crystal, symmetry, system, method, result
Zn6BeMg3Se2S8, P21, temperature: 300, ML-r2SCAN+rVV10, r2SCAN-BTE orientationally averaged lattice thermal conductivity at room temperature in the isotopically pure limit 11.7 W/m-K
Sn20Sr4Sb2As23N3, Cm, temperature: 300, ML-r2SCAN+rVV10, r2SCAN-BTE orientationally averaged lattice thermal conductivity at room temperature in the isotopically pure limit 0.99 W/m-K
Cd4TeS3, P-43m, -, ML-r2SCAN+rVV10, r2SCAN-BTE orientationally averaged lattice thermal conductivity at room temperature in the isotopically pure limit 4.5 W/m-K
ZnMg5Sb4, I212121, temperature: 300, ML-r²SCAN, r2SCAN-BTE orientationally averaged lattice thermal conductivity at room temperature in the isotopically pure limit 1.68 W/m-K
WMgYKO6, P21, temp. 300 K, ML-r²SCAN, isotopically pure lattice thermal conductivity 3.8 W/m-K
Pd3Bi2S6, P-3m1, temp. 300 K, ML-r2SCAN+rVV10, isotopically pure lattice thermal conductivity 2.75 W/m-K
PdZrCa5O9, C2/c, temp. 300 K, ML-r²SCAN, isotopically pure lattice thermal conductivity 3.8 W/m-K
SnTi8Sr2O19, Pmmn, temp. 300 K, ML-r²SCAN, isotopically pure lattice thermal conductivity 2.21 W/m-K
Zn11Se10, P-4m2, temp. 300 K, ML-r²SCAN, isotopically pure lattice thermal conductivity 10.7 W/m-K
PrRbS2, R-3m, temp. 300 K, ML-r2SCAN+rVV10, isotopically pure lattice thermal conductivity 3.8 W/m-K
V3Co2Ca3O12, C2/c, temp. 300 K, ML-r2SCAN+U+rVV10, isotopically pure lattice thermal conductivity 3.9 W/m-K
V3IrO9, P-1, temp. 300 K, ML-r²SCAN, isotopically pure lattice thermal conductivity 4.9 W/m-K